Crystal	Symmetry	Method	Remark	Result
orthorhombic CoPCO5	No. 31	ML-r²SCAN+U+rVV10	-	largest local spin moment inside an integration sphere 2.57 Bohr magnetons
monoclinic RbNa3Lu4Hf2O12	No. 12	ML-r²SCAN	-	volume per atom 14.4 A^3/atom
C4H10Cl2N10Zn	C2/c	ML-r²SCAN+rVV10	-	energy offset between the first and second valence bands 0.001 eV
trigonal K3H2F	No. 164	ML-r²SCAN shifted to the HSE06 gap	-	n⊥c (λ = 589 nm) 1.56
orthorhombic HgScInS4	No. 74	ML-r²SCAN	-	ωLO,max at Γ 362 1/cm
rhombohedral Li10PuMn12AsO36	No. 166	ML-r²SCAN+U	-	modulus of hydrostatic compression 125 GPa
tetragonal Sm2Al6TlFe18H5	No. 99	ML-r²SCAN	-	elastic constant C12 72 GPa
monoclinic Ba2Cd(HTaO4)2(H2TaO4)2	No. 14	ML-r²SCAN	-	predicted direct band gap 4.10 eV
tetragonal Y2Cu3AgMg4	No. 115	ML-r²SCAN	-	spectral width of the hyperbolic regime 0.000 eV
monoclinic CsAl5S8	No. 12	ML-r²SCAN shifted to the HSE06 gap	-	optical constant n at 589 nm 2.40
orthorhombic Au3Ga	No. 64	ML-r²SCAN	-	optical absorption per unit volume of a small spherical particle in water between 700 and 1350 nm 2.70 μm²/μm³
tetragonal Na2TaNbO6	No. 99	ML-r²SCAN	-	max. piezo charge constant d (shear mode) 33.2 pC/N
Lu4Sb2N2S	C2/m	ML-r²SCAN+rVV10	-	heat of formation with spin-orbit effects included -1.69 eV/atom
amorphous B55H34Si11 at 1.875 g/cm³	-	ML-r²SCAN+rVV10	a learned potential made the glass; the potential biases the coordination	average atomic coordination 5.7
Cs2MnF6	Fm-3m	ML-r²SCAN+U	-	predicted direct band gap 4.09 eV
Sc4TiAlInO11	C2/c	ML-r²SCAN	-	birefringence Δn 0.083